Surrogate-model predictions

{"compound": "h-BN", "space_group": "P63/mmc", "system": "Sn on B's site next to interstitial O", "method": "ML-estimated HSE06", "remark": "shallow levels aren't counted", "transition level above valence band (+1/-1) [eV]": 1.68}
{"compound": "HfO2", "space_group": "Pca21", "system": "Be on Hf's site next to Lu on Hf's site", "method": "estimated HSE06", "remark": "shallow levels aren't counted", "transition level above valence band (+1/0) [eV]": 0.76}
{"compound": "α-Al2O3", "system": "Ge_Al-Cu_i pair", "method": "surrogate HSE06", "remark": "shallow levels aren't counted", "(+2/0) level measured from the valence band maximum [eV]": 4.87}
{"compound": "InGaZnO4", "space_group": "P2/m", "system": "substitutional Y on the In site in the first coordination shell of Sc substituting for In, an ordered alloy", "method": "estimated HSE06", "remark": "shallow levels aren't counted", "+1/0 level relative to the VBM [eV]": 0.1}
{"compound": "4H-SiC", "system": "Al-on-Si substitution next to the Sc-on-C substitution", "method": "estimated HSE06", "remark": "shallow levels aren't counted", "-1/-2 thermodynamic level (from VBM) [eV]": 2.67}
{"compound": "HfSiO4", "space_group": "I41/amd", "system": "first-neighbour pair formed by Sn occupying one Si site and an extra Na atom between lattice sites", "method": "surrogate HSE06", "remark": "shallow levels aren't counted", "thermodynamic charge transition level (-1/-2) from the valence band [eV]": 7.09}
{"compound": "alpha-SnO", "space_group": "P4/nmm", "system": "1NN complex of substitutional La on the Sn site with substitutional Ga on the Sn site", "method": "ML-predicted HSE06", "remark": "shallow levels aren't counted", "(0/-2) level measured from the valence band maximum [eV]": 0.6}
{"compound": "β-Si3N4", "system": "1NN complex of the Ca-on-Si substitution with Lu occupying one Si site", "method": "surrogate HSE06", "remark": "shallow levels aren't counted", "E(+2/+1) − E_VBM [eV]": 0.01}
{"compound": "alpha-quartz SiO2", "space_group": "P3221", "system": "Te at a site normally held by O in the first coordination shell of C substituting for O", "method": "ML-estimated HSE06", "remark": "shallow levels aren't counted", "+3/+2 level relative to the VBM [eV]": 0.18}
{"compound": "monoclinic ZrO2", "space_group": "P21/c", "system": "nearest-neighbour configuration of the W-on-Zr substitution and substitutional Ba on the Zr site", "method": "estimated HSE06", "remark": "shallow levels aren't counted", "E(0/-1) − E_VBM [eV]": 3.44}
{"compound": "MgO", "space_group": "Fm-3m", "system": "B on Mg's site next to interstitial vanadium (V, which isn't a vacancy)", "method": "ML-estimated HSE06", "remark": "shallow levels aren't counted", "transition level above valence band (+2/+1) [eV]": 4.64}
{"compound": "zinc-blende ZnSe", "system": "complex of a single Li atom replacing Zn and Ca substituting for Zn at nearest-neighbour separation", "method": "estimated HSE06", "remark": "shallow levels aren't counted", "ε(0/-1) referenced to the valence band edge [eV]": 0.08}
{"compound": "zinc-blende SiGe", "space_group": "F-43m", "system": "extra Cu atom between lattice sites and the V_Ge defect on neighbouring sites, an ordered alloy", "method": "ML-estimated HSE06", "remark": "shallow levels aren't counted", "0/-1 charge-state transition energy above the VBM [eV]": 0.37}
{"compound": "zinc-blende InP", "system": "nearest-neighbour pair of a single Sr atom replacing In and Mn at an interstitial site", "method": "ML-predicted HSE06", "remark": "shallow levels aren't counted", "+1/0 level, VBM-referenced [eV]": 0.85}
{"compound": "wurtzite GaN", "space_group": "P63mc", "system": "one La atom in place of a host Ga atom adjacent to La substituting for Ga", "method": "surrogate HSE06", "remark": "shallow levels aren't counted", "ε(+1/0) referenced to the valence band edge [eV]": 0.31}
{"compound": "wurtzite AlN", "space_group": "P63mc", "system": "interstitial Cr next to Ca at a site normally held by Al", "method": "ML-HSE06", "remark": "shallow levels aren't counted", "energy of the 0/-1 transition above the valence band top [eV]": 4.44}
{"compound": "ZrSiO4", "space_group": "I41/amd", "system": "complex of Sn on the Si site and W on the Si site", "method": "ML-estimated HSE06", "remark": "shallow levels aren't counted", "+1/0 level, VBM-referenced [eV]": 4.17}
{"compound": "sinoite (Si2N2O)", "system": "Mg replacing a Si atom next to a H atom at an interstitial site", "method": "ML-HSE06", "remark": "shallow levels aren't counted", "thermodynamic charge transition level (+1/0) from the valence band [eV]": 0.63}
{"compound": "diamond cubic silicon", "space_group": "Fd-3m, no. 227", "system": "complex formed by an interstitial Li atom and an interstitial vanadium atom", "method": "ML-hybrid DFT (HSE06)", "remark": "shallow levels aren't counted", "double donor level (2+/+) above E_v [eV]": 0.53}
{"compound": "cubic In2O3", "system": "Br_O-Ca_In pair", "method": "ML-estimated HSE06", "remark": "shallow levels aren't counted", "thermodynamic +3/+2 level above the valence band [eV]": 0.42}
{"compound": "diamond (C)", "system": "one Si atom in place of a host C atom and Cl occupying one C site side by side", "method": "estimated HSE06", "remark": "shallow levels aren't counted", "transition level above valence band (+1/0) [eV]": 3.5}